Surrogate-model predictions

ML-r2SCAN+rVV10 predicts that Cmcm YGe(010) on Fd-3m YNi2(111) has a work of separation of 2.6 J/m².

ML-r2SCAN+rVV10 gives tetragonal Ti2N(110) covered by cubic Ti2C(111) a work of separation of 4.2 J/m².

ML-r2SCAN+rVV10 predicts that Au(001) on Mo-ended Mo3Si(001) (A15 structure) (remark: this method has passed no lab check, and failed one on pairs that react) has a work of separation of 3.2 J/m².

ML-r2SCAN+rVV10 predicts that the Ce(001)/HfN(001) (rock salt type) interface (remark: this method has passed no lab check, and failed one on pairs that react) has a work of separation of 2.4 J/m².